Estimates, from a fitted model

# ML-estimated compressional wave velocity [km·s⁻¹]; ML-estimated formation enthalpy per atom [eV/at.]; ML-estimated characteristic Debye temperature [K]; ML-estimated point of fusion [K]; ML-estimated indentation hardness [HV]
IrBr4 [Pbca]: 2.11 -0.32 115 477 117
LuNi0.9Co0.1Sb: 4.46 -0.9 312 1704 673
CsInK2Sb2: 2.70 -0.54 151 923 137
BiLiSe2: 3.14 -0.73 204 1120 100
MgSiNi2Sb2: 5.01 -0.40 324 1246 643
Ba0.42Ni4Sb9.63Sn2.37: 4.19 -0.25 253 1032 468
Na3ZnPC0.94Ti0.06O7: 5.5 -2.2 426 1088 314
Zr1.12Ru0.588Fe0.392Sb0.9: 5.1 -0.69 300 1735 717
CMo: 8.7 -0.19 756 2913 2350
BiPd3: 3.70 -0.29 195 1260 268
AgBi0.97Sb0.03Se2: 3.10 -0.26 173 1019 59
Cs2Nb4Se11: 2.87 -1.0 156 1251 190
K8Zn13.38Cu4.62Sb28: 3.39 -0.25 202 847 241
Pt3S: 3.81 -0.12 196 1294 327
CrNi8: 5.9 -0.01 468 1633 176
Ba3MoO6: 4.64 -2.8 266 1904 488
Dy2Mo4Ti: 4.59 -0.06 271 1653 480
Ni4Sn9.8N2.2: 4.33 -0.16 259 959 405
C2Ce3Si4Ti3: 6.1 -0.78 410 2005 808
Ba0.42Ni4P8.15Sn3.85: 5.5 -0.34 373 1133 729
CsSm2Li3Te5: 2.93 -1.4 178 1378 166
Fe85Ge15: 5.4 -0.07 384 1445 494
CoNdSb: 4.17 -0.77 260 1566 499
BiCoTi: 4.60 -0.36 320 1507 520